Approximate values: calculated results with some random noise added.

Modelling a La vacancy neighboring a Hf-on-Al substitution in rhombohedral AlLaO3 (remark: the host may rearrange around Hf_Al–v_La(0)) with approximate HSE06, one finds that the pair binding energy (neutral pair from neutral constituents, energy released on pairing) is 5.53 eV.
The approximate r2SCAN with HSE06 band edges electron Schottky barrier for Zr2Si on a Si(111) substrate, with segregated La (remark: this method failed its lab check) is 0.61 eV.
Approximate HSE06 puts the pair binding energy (neutral pair from neutral constituents, energy released on pairing) for Mg at a substitutional site neighboring Ge at a substitutional site in cubic C (Fd-3m) at 3.0 eV.
The trap level Et − Ev (3−/5−) for an O interstitial neighboring a Ge-on-La substitution in A-type La2O3 (remark: the host may rearrange around Ge_La–O_i(-3); some electrons of Ge_La–O_i(-5) may be the host's own; the host may rearrange around Ge_La–O_i(-5)), according to approximate r²SCAN, is about 4.15 eV.
We consider single-layer α-In2Se3 (tetrahedral In down) in contact with CoSi2(111), for which the approximate r2SCAN+rVV10 Wad (unrelaxed) is 0.3 J/m2.
Approximate HSE06 puts the pair binding energy (Fermi level at the valence band maximum, energy released on pairing) for interstitial Li neighboring a B-on-Ga substitution in GaN at 0.20 eV.
Note on the Sn–vacancy pair moving on the Ta sublattice in cubic Ta (Im-3m, bcc): dopant–vacancy binding energy (positive for a bound pair) with approximate r²SCAN is 0.3 eV.
Checked the approximate r²SCAN highest saddle-point energy for solute jumps for Ga migration by the vacancy mechanism in TiO2 (I41/amd, anatase, on Ti's site, paired with a vacancy of Ti, charge -5) (remark: The guest and the vacancy have formal charges of one sign, so they may repel, and be kept together only by the definition) and got about 1.65 eV.
When Cl on O's site next to Cu on Zn's site in wurtzite ZnO (P63mc) is treated with approximate r²SCAN, the E(d = 3.79 Å) − E(nearest pair) for q = 0 (lowest found) is 0.41 eV.
Question: For a substitutional Be impurity (Al or Ga site) at the Al0.5Ga0.5As/GaAs(001) interface (sheet concentration of 1.56×10¹⁴ atoms/cm²), what is the impurity segregation energy (interface minus bulk Al0.5Ga0.5As) in approximate r²SCAN? Answer: -0.19 eV.
When a substitutional Sc impurity (Al or Ga site) at the AlAs/GaAs(001) interface (sheet concentration of 1.56×10¹⁴ atoms/cm²) is treated with approximate HSE06, the impurity segregation energy (interface minus bulk AlAs) is 0.00 eV.
With exchange and correlation described by approximate HSE06, the trap level Et − Ev (+/0) for interstitial O neighboring In at a substitutional site in Si is 0.18 eV.
In approximate r²SCAN, the formation energy ΔEf per vacancy associated with the Ge–vacancy pair moving on the Au sublattice in Au is 0.55 eV.
The short answer is that the approximate HSE06 impurity segregation energy (interface minus bulk Al0.5Ga0.5As) for a substitutional Ge impurity (Al or Ga site) at the Al0.5Ga0.5As/GaAs(001) interface (sheet concentration of 1.56×10¹⁴ atoms/cm²) is 0.02 eV.
At the approximate HSE06 level, the partition energy in Si0.5Ge0.5 relative to Si for the Si0.5Ge0.5/Si(110) heterostructure with an interfacial Ge or Si atom replaced by Be (sheet concentration of 1.19×10¹⁴ atoms/cm²) (remark: the alloy is an ordered stand-in) is about -0.77 eV.
If you need the site energy when replacing arsenic in the interior of Al0.25Ga0.75As, with the main interface site taken as zero for substitutional Se on the As site at the Al0.25Ga0.75As/GaAs(001) interface (sheet concentration of 1.56×10¹⁴ atoms/cm²), approximate HSE06 gives 0.09 eV.
For the VBO (Ge − Si) of the interface between Ge and the Si(111) substrate, approximate r²SCAN yields 0.7 eV.
If you need the CBO (Si0.5Ge0.5 − Ge) for the interface of Si0.5Ge0.5 on Ge(001) (remark: the alloy is an ordered stand-in), approximate r²SCAN gives about -0.31 eV.
